A fitted model's guesses for real and hypothetical materials.

formula  functional  remark  work of separation [J/m²]
Pd5B2(100) on top of trigonal SiO2(10-10)  ML-r2SCAN+rVV10  this method failed a lab check  2.3